Crystal, Theory, Valence band offset (PbF4 relative to SiGe) [eV]
I4/mmm PbF4(001) on F-43m SiGe(110), ML-r²SCAN+rVV10 with HSE06 band edges, -3.44